Predictions of a model fitted to DFT for possibly hypothetical materials:

With ML-r²SCAN, we obtain for Ru4As3 [Cmcm] a cohesive energy per atom of 5.0 eV/atom.

With ML-r²SCAN, we obtain for Pt3Ga2Co4 [P4/mbm] a cohesive energy per atom of 4.9 eV/atom.

Calculations on Li2O2 [Pnma] with ML-r²SCAN yield a cohesive energy per atom of 3.7 eV/atom.

With ML-r²SCAN, we obtain for Fe16Se15Cl [Cm] a cohesive energy per atom of 3.9 eV/atom.

With ML-r2SCAN+rVV10, we obtain for LiY4Ca3 [Pmmm] a cohesive energy per atom of 3.1 eV/atom.

Calculations on CdFe3Br11 [P4_2/mnm] with ML-r2SCAN+rVV10 yield a cohesive energy per atom of 2.8 eV/atom.

Calculations on ThB6 [Pm-3m] with ML-r²SCAN yield a cohesive energy per atom of 6.8 eV/atom.

With ML-r2SCAN+rVV10, we obtain for V2Te7MoPd [Amm2] a cohesive energy per atom of 3.8 eV/atom.

With ML-r2SCAN+rVV10, we obtain for Fe8Tc [I4/mmm] a cohesive energy per atom of 5.0 eV/atom.

Calculations on LaGd2Co6B18 [Immm] with ML-r²SCAN yield a cohesive energy per atom of 6.1 eV/atom.

Calculations on FrMg2Ga2BiTe3Se4 [P1] with ML-r2SCAN+rVV10 yield a cohesive energy per atom of 3.3 eV/atom.

With ML-r2SCAN+rVV10, we obtain for Fr2PtCl3F [Amm2] a cohesive energy per atom of 3.6 eV/atom.

With ML-r2SCAN+rVV10, we obtain for Li2RhBi [F-43m] a cohesive energy per atom of 3.3 eV/atom.

With ML-r²SCAN, we obtain for Zn4Pd7Pt3Au6 [P4/mbm] a cohesive energy per atom of 3.8 eV/atom.

With ML-r2SCAN+rVV10, we obtain for Ti30H22V8O2 [P-1] a cohesive energy per atom of 4.5 eV/atom.

With ML-r2SCAN+rVV10, we obtain for Na2LiAcCl6 [R3] a cohesive energy per atom of 4.0 eV/atom.